Estimated by a model fitted to DFT

a P4/nmm ZrSiS(001)/P-43m Cu₃VSe₄(100) stack was studied in ML-estimated r2SCAN+rVV10 (remark: this method failed a lab check: work of separation), where its work of separation equals 0.58 J/m².
Within ML-estimated r2SCAN+rVV10, a P6/mmm YSi₂(10-10)/P4₂/mnm ZnSb₂O₆(101) stack (remark: this method failed a lab check: work of separation) is found to have a work of separation of 1.92 J/m².